A fitted model's guesses for known or invented materials

[ML-r2SCAN+rVV10] Ir₃Si(001)/Cu(100), coincidence cell 4 (remark: this method failed a lab check): work per unit area to separate the interface into two free surfaces = 4.22 J m⁻²